Surrogate-model predictions (not simulated directly).

We ran ML-DFT-PBEsol on NiRh6Pd (C2/m) and found that its room-temperature resistivity is 18.6 micro-ohm cm.
When ordered TbAs₀.₈Sb₀.₂ (I4/m) is calculated with ML-DFT-r2SCAN, the room-temperature resistivity is 26.3 micro-ohm cm.
When Be₄SiAsPtS₇ (Pmmn) is calculated with ML-DFT-r2SCAN, the room-temperature resistivity is 47 micro-ohm cm.
We ran ML-DFT-r2SCAN on AuAg₂Al₃Ca₁₂ (C2) and found that its room-temperature resistivity is 84 micro-ohm cm.
When U₃LaGe₄ (Pmmm) is calculated with ML-DFT-r2SCAN, the room-temperature resistivity is 96 micro-ohm cm.
We ran ML-DFT-r2SCAN on BaCa3Sn4GeC3 (Pnma) and found that its room-temperature resistivity is 34.0 micro-ohm cm.
When Y3Sc6TiSn2Se6 (Pm) is calculated with ML-DFT-r2SCAN, the room-temperature resistivity is 76 micro-ohm cm.
We ran ML-DFT-r2SCAN on Ba2Sr3Al5Sn5 (Pm) and found that its room-temperature resistivity is 95 micro-ohm cm.
We ran ML-PBEsol + spin-orbit coupling on GaZn₄Au₃ (P4/mmm) and found that its room-temperature resistivity is 11.2 micro-ohm cm.
We ran ML-DFT-r2SCAN on Pt5Se2 (C2/c) and found that its room-temperature resistivity is 68 micro-ohm cm.
When Bi₄Cu₃Ti₁₂ZrP₂ (P6̄2m) is calculated with ML-DFT-r2SCAN, the room-temperature resistivity is 96 micro-ohm cm.
We ran ML-DFT-r2SCAN on ScPdTi (Pnma) and found that its room-temperature resistivity is 102 micro-ohm cm.